Neural-network predictions for known or invented materials (not simulated directly).

## MnTeF₆ in R3̄, at 300 K
ML-r2SCAN+U results
anharmonic phonon line width in % of frequency (heat-capacity-weighted average): 7.05

## Ba2Ta2O7 in C2, at 300 K
ML-r2SCAN results
anharmonic phonon line width in % of frequency (heat-capacity-weighted average): 3.34